Estimated by a model fitted to DFT

{"compound": "monoclinic HfO2", "space_group": "P21/c", "system": "interstitial Li next to interstitial N", "method": "ML-HSE06 hybrid DFT", "remark": "shallow levels aren't counted", "trap level Et − Ev (3+/2+) [eV]": 1.79}
{"compound": "α-Al2O3", "system": "Sn replacing Al paired with Se replacing O (Sn_{Al}–Se_{O})", "method": "ML-HSE06 hybrid DFT", "pairing energy for neutral defects (isolated defects minus complex) [eV]": 0.45}
{"compound": "4H-SiC", "system": "Hf replacing C paired with Cl replacing C (Hf_{C}–Cl_{C})", "method": "estimated HSE06 hybrid DFT", "remark": "shallow levels aren't counted", "trap level Et − Ev (3+/2+) [eV]": 1.81}